Machine-learning estimates, not calculations

| formula | symmetry | system | method | remark | result |
|---|---|---|---|---|---|
| cubic Y3Al5O12 (yttrium aluminum garnet) | Ia-3d | interstitial C (C_{i}) diffusion, garnet, charge state +4 | ML-r2SCAN | - | migration barrier 1.42 eV |
| β-trisilicon tetranitride | P63/m | pair made of N-site S and an interstitial O atom (S_{N}–O_{i}) | surrogate HSE06 | - | association energy (neutral defects, > 0 is attractive) 3.61 eV |
| wurtzite gallium(III) nitride | P63mc | pair made of Ga-site Cd and Ga-site Hf (Cd_{Ga}–Hf_{Ga}) | ML-estimated HSE06 | shallow levels aren't counted | E(0/+1) - E_VBM 0.07 eV |
| hexagonal WSe2 (tungsten(IV) selenide) | P63/mmc | interstitial Sn (Sn_{i}) diffusion, bulk 2H, charge state +2 | ML-estimated HSE06 | - | migration barrier 1.44 eV |
| h-BN | P63/mmc | Ca on B's site next to a vacancy of B | estimated HSE06 | - | association energy (Ca_{B}• + V_{B}× -> (Ca_{B}-V_{B})•, > 0 is attractive) 4.65 eV |
| zincblende gallium(III) arsenide | F-43m | pair made of Ga-site K and Ga-site Sn (K_{Ga}–Sn_{Ga}) | ML-HSE06 | - | association energy (K_{Ga}′ + Sn_{Ga}• -> (K_{Ga}-Sn_{Ga})×, > 0 is attractive) 0.35 eV |
| hexagonal SiC (carborundum) | P63mc | Si-vacancy-assisted migration of Si-site Mn, 4H, charge state +3 | ML-predicted HSE06 | - | migration barrier 5.47 eV |
| ceria (cerium(IV) oxide) | Fm-3m | pair made of O-site I and O-site N (I_{O}–N_{O}) | ML-estimated HSE06 | - | association energy (I_{O}• + N_{O}••• -> (I_{O}-N_{O})••••, > 0 is attractive) 0.75 eV |
| alpha-quartz silicon dioxide | - | pair made of an interstitial K atom and an interstitial vanadium atom | ML-HSE06 | - | association energy (neutral defects, > 0 is attractive) 2.76 eV |
| cubic boron monoarsenide | F-43m | pair made of As-site Cl and B-site Fe (Cl_{As}–Fe_{B}) | ML-HSE06 | - | association energy (Cl_{As}•• + Fe_{B}′ -> (Cl_{As}-Fe_{B})•, > 0 is attractive) 1.97 eV |
| wurtzite beryllia | P63mc | pair made of O-site C and O-site F (C_{O}–F_{O}) | ML-HSE06 | - | association energy (C_{O}× + F_{O}• -> (C_{O}-F_{O})•, > 0 is attractive) 0.33 eV |
| ZB indium(III) phosphide | - | pair made of In-site B and P on the In site (B_{In}–P_{In}) | ML-HSE06 | - | association energy (neutral defects, > 0 is attractive) 0.22 eV |
| orthorhombic NiSi (nickel monosilicide) | Pnma | Si-vacancy-assisted migration of Si-site In, orthorhombic | ML-predicted r2SCAN | - | migration barrier 2 eV |
| ZnTe | F-43m | Zr migration by the interstitial mechanism, zinc-blende, charge +1 | surrogate r2SCAN | - | migration barrier 1.64 eV |
| α-aluminium oxide | R-3c | pair made of Al-site Sn and Al-site Sr (Sn_{Al}–Sr_{Al}) | estimated HSE06 | shallow levels aren't counted | E(+1/+2) - E_VBM 0.48 eV |
| ZrO2 | P42/nmc | Ni migration by the interstitial mechanism, tetragonal, charge +2 | ML-r2SCAN | - | migration barrier 2.15 eV |
| ferroelectric orthorhombic hafnium dioxide | - | pair made of O-site N and an O vacancy (N_{O}–V_{O}) | ML-predicted HSE06 | - | association energy (N_{O}••• + V_{O}•• -> (N_{O}-V_{O})•••••, > 0 is attractive) -0.38 eV |
| wurtzite zinc(II) oxide | P63mc | pair made of Zn-site Ba and Zn-site Cu (Ba_{Zn}–Cu_{Zn}) | estimated HSE06 | - | association energy (Ba_{Zn}× + Cu_{Zn}× -> (Ba_{Zn}-Cu_{Zn})×, > 0 is attractive) 0.16 eV |
| hexagonal lanthanum(III) oxide | P-3m1 | pair made of La-site C and La-site Sr (C_{La}–Sr_{La}) | ML-HSE06 | - | association energy (C_{La}•• + Sr_{La}′ -> (C_{La}-Sr_{La})•, > 0 is attractive) 0.68 eV |
| cubic MgO (magnesia) | Fm-3m | pair made of Mg-site Ca and Mg-site Sc (Ca_{Mg}–Sc_{Mg}) | surrogate HSE06 | - | association energy (Fermi energy at mid-gap, > 0 is attractive) -0.03 eV |
| rutile GeO2 | P42/mnm | Si on Ge's site next to W on Ge's site | surrogate HSE06 | - | association energy (neutral defects, > 0 is attractive) 0.05 eV |
| cubic diamond (carbon) | - | pair made of substitutional Cu and an interstitial Be atom (Cu_{C}–Be_{i}) | ML-estimated HSE06 | shallow levels aren't counted | E_CBM - E(0/+1) 4.34 eV |
| monoclinic ordered Hf0.5Zr0.5O2 | Pc | pair made of O-site Si and an interstitial N atom (Si_{O}–N_{i}), ordered alloy phase | ML-estimated HSE06 | shallow levels aren't counted | E(+3/+5) - E_VBM 2.33 eV |
| GaSb | F-43m | vanadium migration by the interstitial mechanism, zinc-blende, charge +1 | ML-predicted HSE06 | - | migration barrier 0.97 eV |
| diamond cubic elemental silicon | - | pair made of substitutional Mg and substitutional Te (Mg_{Si}–Te_{Si}) | ML-HSE06 | - | association energy (Mg_{Si}′ + Te_{Si}•• -> (Mg_{Si}-Te_{Si})•, > 0 is attractive) 1.87 eV |
| cubic zinc(II) selenide | - | pair made of Zn-site Ga and an interstitial C atom (Ga_{Zn}–C_{i}) | ML-HSE06 | - | association energy (Ga_{Zn}• + C_{i}× -> (Ga_{Zn}-C_{i})•, > 0 is attractive) 0.37 eV |
| rhombohedral LiTaO3 (lithium metatantalate) | R3c | interstitial Pd (Pd_{i}) diffusion, rhombohedral, charge state +2 | surrogate r2SCAN | - | migration barrier 1.91 eV |
| cubic Cu2O (dicopper oxide) | Pn-3m | interstitial Pt (Pt_{i}) diffusion, cuprite, charge state +2 | ML-predicted HSE06 | - | migration barrier 1.22 eV |
| sinoite (disilicon dinitride oxide) | - | pair made of Si-site Fe and Si-site Zr (Fe_{Si}–Zr_{Si}) | ML-estimated HSE06 | - | association energy (neutral defects, > 0 is attractive) 0.4 eV |
| rutile (titania) | - | pair made of O-site S and O-site Si (S_{O}–Si_{O}) | ML-predicted HSE06 | - | association energy (S_{O}× + Si_{O}′ -> (S_{O}-Si_{O})′, > 0 is attractive) 0.22 eV |
| zinc-blende AlAs | F-43m | Te on As's site next to Zn on Al's site | ML-estimated HSE06 | - | association energy (Fermi energy at the conduction band edge, > 0 is attractive) 0.58 eV |
| 2H-molybdenum(IV) sulfide | P63/mmc | pair made of S-site C and an interstitial Ni atom (C_{S}–Ni_{i}) | ML-estimated HSE06 | shallow levels aren't counted | E(-1/0) - E_VBM 0.96 eV |